Machine-learning estimates, not calculations

Task: estimate the ML-HSE06 result for a nearest-neighbor pair of Si on the Ti site and substitutional Na on the Ti sublattice in anatase TiO2 [I41/amd].
Answer: energy released by the reaction Na_Ti(-3) + Si_Ti(0) → Na_Ti–Si_Ti(-3) 0.37 eV